Surrogate-model predictions

compound  theory  remark  work of separation [J/m²]
interface between Ru(0001) and SrMoO4(001)  estimated r²SCAN+rVV10  this method failed a lab check: a work of adhesion's change between two substrates  0.99
Pnnm RuP2(010) on I-42d AgGaSe2(103)  estimated r²SCAN+rVV10  -  1.23
interface between Ga(010) and NaTaO3(001)  estimated r²SCAN+rVV10  this method failed a lab check: a work of adhesion's change between two substrates  0.77
HfW2(111) deposited on TiRu(110)  estimated r²SCAN+rVV10  -  5.21
F-43m CdS(100) on I4/m Ba2CaWO6(110)  estimated r²SCAN+rVV10  -  1.17
InTe(111) deposited on CaF2(111)  estimated r²SCAN+rVV10  this method failed a lab check: work of separation  0.25
Pa-3 CuS2(110) on I4/m Ti5Se4(100)  estimated r²SCAN+rVV10  -  1.57
LaBi(100) deposited on Ti(0001)  estimated r²SCAN+rVV10  -  2.07
TaC(100) deposited on Er(0001)  estimated r²SCAN+rVV10  -  2.99
Re(0001) deposited on Ta4N5(001)  estimated r²SCAN+rVV10  -  2.99
Ru(10-10) deposited on PdP2O6(010)  estimated r²SCAN+rVV10  this method failed a lab check: work of separation  1.25
Cmcm ScSi(010) on F-43m YNiBi(110)  estimated r²SCAN+rVV10  this method failed a lab check: work of separation  1.85